## Y3Hf2Sn4As3S20 in P-1, no. 2
ML-r²SCAN+rVV10 shifted to the HSE06 gap results
α at 589 nm (direct transitions only): 1.1 per μm

## Cu3TiSn2(PO4)6 in R3, no. 146
ML-r²SCAN+U shifted to the HSE06 gap results
α at 589 nm (direct transitions only): 0.2 per μm